Crystal	Space group	System	Method	Formation energy [eV]
Sc3Cu	Pm-3m	neutral Cu monovacancy, Cu-rich	ML-r2SCAN	1.30
ZrTaC2	R-3m	neutral C monovacancy, C-rich	ML-r2SCAN	0.93
YGaAs2	Pna21	neutral Y monovacancy, Y-rich	ML-r2SCAN	5.22
TiPd4Zn3	P21/m	neutral Ti monovacancy, Ti-rich	ML-r2SCAN	2.02
BaSb3	C2/m	neutral Sb monovacancy, Sb-rich	ML-r2SCAN+rVV10	0.80
LaNdAl2O6	R32	neutral O monovacancy, O-rich	ML-r2SCAN+rVV10	6.94
CrAu8Ga2	C2/m	neutral Ga monovacancy, Ga-rich	ML-r2SCAN	0.58
Mg4N3	I4/mmm	neutral Mg monovacancy, Mg-rich	ML-r2SCAN	3.40
Mg10InGaSnAu	P4/mmm	neutral In monovacancy, In-rich	ML-r2SCAN	1.44
Fe2GeN	Cmcm	neutral N monovacancy, N-rich	ML-r2SCAN	0.77
FeIr	Pm-3m	neutral Ir vacancy, Ir-rich	ML-r2SCAN	1.50
Ac3Al5O12	Ia-3d	neutral Ac monovacancy, Ac-rich	ML-r2SCAN	13.68
SrAuIn	P-62m	neutral Au monovacancy, Au-rich	ML-r2SCAN	1.52
AgBa2AlS4	I-42m	neutral S monovacancy, S-rich	ML-r2SCAN	3.30
EuRu2Ge2	I4/mmm	neutral Eu vacancy, Eu-rich	ML-r2SCAN	4.18
Li14MgZr6N14	P-3	neutral N monovacancy, N-rich	ML-r2SCAN	1.39
PrEu2S3	P-3m1	neutral S monovacancy, S-rich	ML-r2SCAN	5.24
AcRhC2	Amm2	neutral C monovacancy, C-rich	ML-r2SCAN	1.50
AgPdCa	P4/nmm	neutral Ag vacancy, Ag-rich	ML-r2SCAN	0.56
Li4CuGa3	P-4m2	neutral Ga vacancy, Ga-rich	ML-r2SCAN	1.28
MoSeS	P-6m2	neutral Se monovacancy, Se-rich	ML-r2SCAN+rVV10	2.60
PrRh2Ge2	I4/mmm	neutral Rh vacancy, Rh-rich	ML-r2SCAN	1.85
Sc9Al9Ga5Sn6Pd6	Imm2	neutral Sc monovacancy, Sc-rich	ML-r2SCAN	2.34
SrIrO4	C2	neutral Sr vacancy, Sr-rich	ML-r2SCAN	8.65